Estimates, from a fitted model

For each compound: ML-estimated Debye temperature Θ_D [K]; ML-estimated modulus of rigidity [gigapascals]; ML-estimated bulk modulus [GPa]; ML-estimated volume per atom [Å³]; ML-estimated enthalpy of formation [eV/atom]
TaInPt = 276, 72, 170, 19.6, -0.51
K3Zn2SbO6 = 377, 37, 79, 14.2, -1.85
K0.04Li0.96 = 288, 3.6, 11, 24, 0.00
Cs2Ir2Pt = 121, 14, 36, 31, -0.02
Si7Ni16Pt6 = 392, 90, 220, 11.7, -0.53
ScOs4P12 = 528, 110, 190, 15.0, -0.62
CaMgGe2O6 = 519, 62, 110, 11.7, -2.60
TbNi2P1.06Si0.94 (I4/mmm, No. 139) = 417, 79, 140, 14.5, -0.96
LaAl2Ir3 = 350, 90, 180, 17.1, -0.86
PrSbNi4 = 295, 45, 130, 15.4, -0.47
NiSb3 = 239, 40, 90, 23, -0.17
LiCl0.92F0.08 = 423, 22, 36, 16.4, -2.18
GdIrSn3 = 226, 40, 100, 23, -0.62
TbNiH4C8 = 357, 21, 42, 10.9, -0.02
TbRu2P2 = 375, 100, 140, 15.5, -1.07
Pd3Ir = 311, 76, 230, 14.5, 0.08
Dy15S22 = 296, 41, 90, 22, -2.34
LaMgTiSbO3 = 358, 46, 90, 16.4, -2.73
Lu3Fe5O12 = 487, 74, 160, 11.6, -2.56
Gd7Ir3 = 172, 23, 66, 26, -0.62
SrFe4GeSe2O5 = 317, 33, 75, 15.8, -1.56
Ti3Cr2B3 = 797, 170, 220, 10.7, -0.70
SmMn2Si1.15Sn0.85 = 348, 57, 90, 18.5, -0.53
AlCoPNi = 483, 80, 170, 11.9, -0.63
V5Pd (Cmmm, No. 65) = 413, 74, 180, 13.9, -0.12
Sr2MnFeO6 = 478, 74, 150, 11.5, -2.43
LaLi0.008Ag0.392Te2 = 201, 24, 50, 31, -1.40
Pr2YRhO6 = 419, 71, 160, 13.4, -3.11
ZrNi2Ge = 340, 61, 160, 14.1, -0.70
Dy2Os2O7 = 411, 80, 200, 12.1, -2.43
SrGeAs = 260, 29, 48, 26, -0.78
Ca0.06Sr0.94Ni3P = 308, 52, 100, 15.1, -0.61